crystal & method & remark & n-type SBH [eV] \\
\hline
film of YC2 on Ge (110) & ML-r2SCAN with HSE06 band edges & this method failed a lab check & 0.52 \\